Approximate values from a learned model for materials that may not exist.

With ML-r2SCAN meta-GGA, we obtain for C17H16O3 [No. 4] (at a temperature of 300 K) a median velocity of the phonons responsible for heat conduction of 2.2 km/s.

With ML-r2SCAN+rVV10, we obtain for calcium cesium selenide (CaCsSe2) [No. 160] (at a temperature of 300 K) a median velocity of the phonons responsible for heat conduction of 1.7 km/s.

Calculations on cesium sodium aluminum oxide (CsNa2AlO3) [No. 59] (at a temperature of 300 K) with ML-r2SCAN meta-GGA yield a median velocity of the phonons responsible for heat conduction of 2.4 km/s.

Calculations on KHoO2 [P21/c] (at 300 K) with ML-r2SCAN meta-GGA yield a median velocity of the phonons responsible for heat conduction of 2.5 km/s.